Compound  Space group  Theory  ħω_p [eV]
GaFe$_{2}$Co$_{2}$Pt$_{4}$Rh  P4/mbm, tetragonal  ML-DFT-r2SCAN  4.5